Q: What does ML-DFT-PBEsol give for Ta3Co3Ag3S10 (R3m)?
A: The compression modulus is 81 GPa.

Q: What does ML-DFT-r2SCAN give for Zr2GeSi (P21/m)?
A: The compression modulus is 142 GPa.

Q: What does ML-DFT-r2SCAN give for Cr3Lu2O12 (Fddd)?
A: The compression modulus is 81 GPa.

Q: What does ML-r²SCAN+rVV10 give for Hf4Te8MoW3Se8 (P-3m1)?
A: The compression modulus is 37.8 GPa.

Task: estimate the ML-r²SCAN+rVV10 result for ClInMgS2 (R3m).
Answer: compression modulus 35.4 GPa

Q: What does ML-DFT-r2SCAN give for Zr3Rh3In (Cmcm)?
A: The compression modulus is 152 GPa.

Q: What does ML-r²SCAN+rVV10 give for CsTe2U (P6_3/mmc)?
A: The compression modulus is 29.4 GPa.

Q: What does ML-DFT-r2SCAN give for ordered Ta0.5Nb0.5N (P6_3mc)?
A: The compression modulus is 354 GPa.

Task: estimate the ML-DFT-r2SCAN result for Hf5O12Pa2 (C2/m).
Answer: compression modulus 201 GPa

Task: estimate the ML-DFT-r2SCAN result for ordered Zr0.4Ti0.6WO (R-3).
Answer: compression modulus 237 GPa

Q: What does ML-DFT-r2SCAN give for Nb15P20V (Cm)?
A: The compression modulus is 164 GPa.

Q: What does ML-DFT-r2SCAN give for Cr2Hf3N5 (Cmc2_1)?
A: The compression modulus is 231 GPa.

Task: estimate the ML-DFT-r2SCAN result for AsNaS2 (P2_1/c).
Answer: compression modulus 19.6 GPa

Q: What does ML-DFT-r2SCAN give for potassium lithium tungstate (Cc)?
A: The compression modulus is 24.7 GPa.

Q: What does ML-DFT-r2SCAN give for ZrTiSi2 (Pmc21)?
A: The compression modulus is 150 GPa.

Q: What does ML-DFT-r2SCAN give for N12Sc4VY7 (Cm)?
A: The compression modulus is 176 GPa.